Surrogate-model predictions for materials that may not exist (not calculations).

Formula  Symmetry  Method  ⟨ωph⟩ [cm^-1]
La4HfTiO10  P-1, No. 2  ML-DFT (r2SCAN)  305
BaCaAl  R-3  ML-DFT (r2SCAN)  120
SrAl2As2  R-3m, No. 166  ML-DFT (r2SCAN)  192
MnRuAlSe4  Cm  ML-DFT (r2SCAN)  174